Crystal & Space group & Theory & Direct-transition absorption onset at α = 1 × 10⁴ cm⁻¹ [eV] \\
\hline
BaHgSiSe$_4$ & P2$_1$/m & ML-r2SCAN+rVV10 shifted to the HSE06 gap & 2.46 \\